Learned estimates of DFT results for materials that may not exist.

Task: estimate the ML-HSE06 result for nitrogen replacing oxygen (N_{O}) in lanthanum stannate pyrochlore (remark: further charges may be stable).
Answer: E(0/1-) - E_VBM 2.21 eV

Q: What does ML-r2SCAN+rVV10 give for (Ti0.58Ge0.42)O2 glass (remark: a learned potential made the glass)?
A: The E is 84 GPa.

Q: What does ML-r2SCAN with HSE06 band edges give for SiGe(001) contacted by Zr2Ga (remark: this method failed a lab check)?
A: The n-SBH is 0.46 eV.

Q: What does ML-r2SCAN+rVV10 give for La2NiAgSn4 [P-4m2]?
A: The predicted bandgap energy is 0.00 eV.